Properties predicted by machine learning for real and hypothetical materials (not first-principles results)

P2SnZr6 (P4/m)
functional: ML-r²SCAN+rVV10
L*: 76.5

FeGe2Ir2 (C2/c)
functional: ML-r2SCAN meta-GGA
unscreened Drude plasma energy: 2.58 eV

Ni2O6TeZn (P1)
functional: ML-r²SCAN+U
site magnetic moment (max.): 1.70 μB

Al10GaRu2Sr2Zn2 (P1)
functional: ML-r2SCAN meta-GGA
mean imaginary part of the interband dielectric function from 800 to 2500 nm: 34.0

ZnScAlO4 (R3m)
functional: ML-r²SCAN shifted to the HSE06 gap
n_∞: 1.86

Ba4Sn3O10 (I4/mmm)
functional: ML-r2SCAN meta-GGA
polaronic binding energy of a hole: 273 meV

BaCd3O8 (Pbca)
functional: ML-r²SCAN+U
elastic tensor component C44: 32.1 GPa

CuAl5Se8 (C2)
functional: ML-HSE06 hybrid DFT
n_max − n_min: 0.012

Ag4ClF2I (Pmmn)
functional: ML-HSE06 hybrid DFT
predicted minimum vertical gap between the valence and conduction bands: 1.97 eV

NSbSr3 (Imm2)
functional: ML-r²SCAN+rVV10 shifted to the HSE06 gap
real part of the refractive index for E ∥ c at 589 nm: 3.18

AlCsO4Ti (F-43m)
functional: ML-r²SCAN shifted to the HSE06 gap
photovoltaic efficiency limit of a 0.5 μm film from direct optical transitions: 0.2 %

BaCaSb2Sr (Ibam)
functional: ML-r²SCAN+rVV10
c-axis electron effective mass: 0.53 m_e

Se8Ta6Tl (P-6)
functional: ML-r²SCAN+rVV10
percentage of solar radiation absorbed by an opaque slab: 58.7 %

GePd22Sc3TiZn (F-43m)
functional: ML-r2SCAN meta-GGA
R at the reflectance dip: 55.3 %

Ag5Fe2Ni10Si6 (I4/mmm)
functional: ML-r2SCAN meta-GGA
ħω of the lowest plasmon: 16.9 eV

P2SY3 (Immm)
functional: ML-r2SCAN meta-GGA
ε″ (interband, 0.75 eV): 0.83